These calculated values have been blurred a little, so none is exact

The C–Ta complex (C_O–Ta_Hf) in monoclinic hafnia in P2₁/c, No. 14 was studied in approximate HSE06, where its binding energy (> 0 is attractive) for C_O²⁻ + Ta_Hf⁰ ⇌ (C_O–Ta_Hf)²⁻ equals 0.33 eV.
The Au–F complex (Au_Si–Fᵢ) in diamond cubic silicon in Fd3̄m, No. 227 was studied in approximate HSE06, where its E(2+/+) - E_VBM equals 0.18 eV.